crystal; functional; remark; energy of formation ΔEf [eV/atom]
glassy Sc0.6Al0.18Mo0.17Cu0.05; ML-r2SCAN; a learned potential made the glass; 0.0
B0.63La0.34P0.03 glass; ML-r2SCAN; a learned potential made the glass; -0.4
Al0.93Ge0.03Te0.04Ox glass; ML-r²SCAN+rVV10; a learned potential made the glass; -3.1
Si0.47Zr0.29Ca0.24Ox glass; ML-r²SCAN+rVV10; a learned potential made the glass; -3.3
Hf0.6Ta0.23Al0.17Ox glass; ML-r²SCAN+rVV10; a learned potential made the glass; -3.5
Sn0.6Ge0.22La0.13Ga0.05Ox glass; ML-r²SCAN+rVV10; a learned potential made the glass; -2.0
amorphous Ca62Ti26Mg12; ML-r2SCAN; a learned potential made the glass; 0.2
Se0.52Sb0.25As0.16S0.07 glass; ML-r²SCAN+rVV10; a learned potential made the glass; -0.1
amorphous S45Sr41B14 oxynitride with 15% N; ML-r²SCAN+rVV10; a learned potential made the glass; -2.4
Ge0.45As0.34Te0.21 glass; ML-r²SCAN+rVV10; a learned potential made the glass; 0.1
Te0.4As0.31Zr0.29 glass; ML-r²SCAN+rVV10; a learned potential made the glass; -0.5
BNH glass (atomic ratio B:N:H = 70:18:12, 2.078 g/cm3); ML-r²SCAN+rVV10; a learned potential made the glass; -0.2